Calculated results with some random noise added

Q: What does approximate HSE06 give for a single C atom replacing O as a nearest neighbour of Si on the Hf sublattice in polar orthorhombic HfO2?
A: The ε(+2/+1) − E_V is 3.38 eV.